{"formula": "ordered MgS0.5Se0.5", "sg": "#156", "case": "S vacancy (V_S), growth conditions giving the lowest defect formation energy", "xc": "ML-r2SCAN+rVV10 with HSE06 band edges", "remark": "further charges may be stable", "defect formation enthalpy with the Fermi energy at midgap [eV]": 1.15}
{"formula": "NpPSe3Te", "sg": "#2", "case": "Te interstitial (Te_i), growth conditions giving the lowest defect formation energy", "xc": "ML-r2SCAN+rVV10 with HSE06 band edges", "remark": "further charges may be stable", "defect formation enthalpy with the Fermi energy at midgap [eV]": 1.42}
{"formula": "GaN", "sg": "P63mc", "case": "interstitial Cl", "xc": "an ML model of the study of a defect (r2SCAN, against HSE06's band edges)", "remark": "further charges may be stable", "defect formation energy (DFE) with EF at the center of the band gap, under defect-favoring growth conditions [eV]": 8.13}
{"formula": "ordered Cd0.5Zn0.5S", "sg": "#8", "case": "antisite Zn on the Cd sublattice (Zn_Cd), growth conditions giving the lowest defect formation energy", "xc": "ML-r2SCAN+rVV10 with HSE06 band edges", "remark": "further charges may be stable", "defect formation enthalpy with the Fermi energy at midgap [eV]": -0.02}
{"formula": "Ac3GaO6", "sg": "#36", "case": "Ga interstitial (Ga_i), growth conditions giving the lowest defect formation energy", "xc": "ML-r2SCAN with HSE06 band edges", "remark": "further charges may be stable", "defect formation enthalpy with the Fermi energy at midgap [eV]": 1.95}
{"formula": "brownmillerite dicalcium aluminate", "case": "Ag substitutional on Al (Ag_Al), growth conditions giving the lowest defect formation energy", "xc": "ML-r2SCAN with HSE06 band edges", "remark": "further charges may be stable", "defect formation enthalpy with the Fermi energy at midgap [eV]": 0.52}
{"formula": "indium(III) oxide", "sg": "#167", "case": "Mg substitutional on In (Mg_In), growth conditions giving the lowest defect formation energy", "xc": "ML-r2SCAN with HSE06 band edges", "remark": "further charges may be stable", "defect formation enthalpy with the Fermi energy at midgap [eV]": 1.65}
{"formula": "Cd2Si2AsP3", "sg": "#5", "case": "Co substitutional on Si (Co_Si), growth conditions giving the lowest defect formation energy", "xc": "ML-r2SCAN with HSE06 band edges", "remark": "further charges may be stable", "defect formation enthalpy with the Fermi energy at midgap [eV]": 2.26}
{"formula": "Bi2In4S9", "sg": "#165", "case": "Zn substitutional on In (Zn_In), growth conditions giving the lowest defect formation energy", "xc": "ML-r2SCAN with HSE06 band edges", "remark": "further charges may be stable", "defect formation enthalpy with the Fermi energy at midgap [eV]": 0.49}
{"formula": "indium phosphate", "sg": "#63", "case": "Mg substitutional on In (Mg_In), growth conditions giving the lowest defect formation energy", "xc": "ML-r2SCAN with HSE06 band edges", "remark": "further charges may be stable", "defect formation enthalpy with the Fermi energy at midgap [eV]": 0.48}
{"formula": "lithium tantalate", "sg": "#161", "case": "Tc substitutional on Ta (Tc_Ta)", "xc": "an ML model of the study of a defect (r2SCAN, against HSE06's band edges)", "remark": "further charges may be stable", "defect formation energy (DFE) with EF at the center of the band gap, under defect-favoring growth conditions [eV]": 0.58}
{"formula": "MgMn2S4", "sg": "#141", "case": "Li substitutional on Mg (Li_Mg), growth conditions giving the lowest defect formation energy", "xc": "ML-r2SCAN+rVV10 with HSE06 band edges", "remark": "further charges may be stable", "defect formation enthalpy with the Fermi energy at midgap [eV]": 0.47}
{"formula": "double perovskite La2MgPtO6", "case": "H in an interstitial position (H_i), growth conditions giving the lowest defect formation energy", "xc": "ML-r2SCAN with HSE06 band edges", "remark": "further charges may be stable", "defect formation enthalpy with the Fermi energy at midgap [eV]": 1.71}
{"formula": "NaBa4SiS4", "sg": "I-4", "case": "Ba vacancy, in the growth that favours it most", "xc": "ML-r2SCAN with HSE06 band edges", "remark": "further charges may be stable", "defect formation enthalpy with the Fermi energy at midgap [eV]": 1.87}
{"formula": "BeCdZn2O4", "sg": "#121", "case": "Zn vacancy (V_Zn), growth conditions giving the lowest defect formation energy", "xc": "ML-r2SCAN+rVV10 with HSE06 band edges", "remark": "further charges may be stable", "defect formation enthalpy with the Fermi energy at midgap [eV]": 3.76}
{"formula": "Fe2TiSi", "sg": "#225", "case": "C substitutional on Si (C_Si), growth conditions giving the lowest defect formation energy", "xc": "ML-r2SCAN with HSE06 band edges", "remark": "further charges may be stable", "defect formation enthalpy with the Fermi energy at midgap [eV]": 4.88}